Machine-learning estimates, not calculations

* rhombohedral perovskite lanthanum aluminium oxide, Ti-Ta pair (TiAl–TaAl): ML-HSE06 binding energy (positive if they attract) (Fermi level at the conduction band's bottom) 0.32 eV
* beta-trisilicon tetranitride, Fe-Fe pair (FeSi–FeSi): surrogate HSE06 binding energy (positive if they attract) (Fe_Si(0) + Fe_Si(+1) → Fe_Si–Fe_Si(+1)) 0.32 eV
* α-aluminum(III) oxide (R-3c), Zn-Fe pair (ZnAl–FeAl): ML-estimated HSE06 binding energy (positive if they attract) (Fe_Al(-1) + Zn_Al(-1) → Fe_Al–Zn_Al(-2)) -0.4 eV
* hexagonal boron nitride, Co-As pair (Coᵢ–As_B): ML-HSE06 binding energy (positive if they attract) (between neutral defects) 1.82 eV
* sinoite (disilicon dinitride oxide), Cu-La pair (Cuᵢ–La_Si): ML-estimated HSE06 binding energy (positive if they attract) (La_Si(-1) + Cu_i(+1) → La_Si–Cu_i(0)) 1.35 eV
* cubic gallium monoarsenide, Ni-O pair (Niᵢ–O_As): surrogate HSE06 binding energy (positive if they attract) (O_As(+1) + Ni_i(0) → O_As–Ni_i(+1)) 0.5 eV
* monoclinic zirconium(IV) oxide (P2₁/c), F-Ba pair (FO–BaZr): ML-estimated HSE06 binding energy (positive if they attract) (Ba_Zr(0) + F_O(+1) → Ba_Zr–F_O(+1)) 0.61 eV
* bixbyite diindium trioxide (Ia-3), Zr-K pair (ZrIn–KIn): ML-predicted HSE06 binding energy (positive if they attract) (K_In(-1) + Zr_In(+1) → K_In–Zr_In(0)) 0.69 eV
* 4H-carborundum (P6₃mc), N-F pair (Nᵢ–Fᵢ): ML-estimated HSE06 binding energy (positive if they attract) (F_i(+1) + N_i(+1) → F_i–N_i(+2)) 1.7 eV
* InGaZnO4 (P2/m), Nb on Zn's site next to Sn on Zn's site, an ordered alloy: ML-HSE06 binding energy (positive if they attract) (Fermi level at the valence band's top) -1.57 eV
* cubic boron monoarsenide (F-43m), H-Na pair (Hᵢ–Na_B): estimated HSE06 binding energy (positive if they attract) (between neutral defects) 1.63 eV
* cubic yttrium sesquioxide (Ia-3), Mg-Ge pair (MgY–GeY): surrogate HSE06 binding energy (positive if they attract) (between neutral defects) 3.84 eV
* anatase titanium(IV) oxide (I4₁/amd), Zn-Ca pair (ZnTi–CaTi): ML-estimated HSE06 binding energy (positive if they attract) (between neutral defects) 0.83 eV
* zinc-blende GaP (F-43m), Te on P's site next to interstitial K: ML-predicted HSE06 binding energy (positive if they attract) (between neutral defects) -0.24 eV
* m-hafnium(IV) oxide, Ni-S pair (Niᵢ–S_O): ML-HSE06 binding energy (positive if they attract) (S_O(0) + Ni_i(-1) → S_O–Ni_i(-1)) 0.72 eV
* diamond-cubic germanium (Fd-3m), Te-P pair (TeGe–PGe): ML-estimated HSE06 binding energy (positive if they attract) (Fermi level at the conduction band's bottom) 0.33 eV
* hafnon (hafnium(IV) silicate), Zr-La pair (ZrHf–LaHf): ML-estimated HSE06 binding energy (positive if they attract) (La_Hf(+1) + Zr_Hf(0) → La_Hf–Zr_Hf(+1)) -0.03 eV
* ZrSiO4 (I41/amd), B on Si's site next to Zn on Si's site: ML-predicted HSE06 binding energy (positive if they attract) (B_Si(-1) + Zn_Si(-2) → B_Si–Zn_Si(-3)) -0.46 eV
* α-quartz silicon(IV) oxide (P3₂21), C-vacancy pair (Cᵢ–V_O): surrogate HSE06 binding energy (positive if they attract) (v_O(0) + C_i(-2) → v_O–C_i(-2)) 1.44 eV
* hexagonal gallium mononitride, O-Mo pair (ON–MoGa): ML-estimated HSE06 binding energy (positive if they attract) (Mo_Ga(0) + O_N(+1) + e⁻ → Mo_Ga–O_N(0)) 0.55 eV
* diamond (carbon), O-As pair (Oᵢ–As_C): ML-HSE06 binding energy (positive if they attract) (Fermi level at the valence band's top) -0.16 eV
* wurtzite aluminium nitride (P6₃mc), Cl-Be pair (ClN–BeAl): surrogate HSE06 binding energy (positive if they attract) (between neutral defects) 5.47 eV
* hexagonal lanthanum sesquioxide (P-3m1), K-S pair (Kᵢ–S_O): ML-predicted HSE06 binding energy (positive if they attract) (S_O(+6) + K_i(+1) → S_O–K_i(+7)) -0.54 eV
* rutile SnO2 (P42/mnm), Li on Sn's site next to Mg on Sn's site: surrogate HSE06 binding energy (positive if they attract) (Fermi level at mid-gap) 1 eV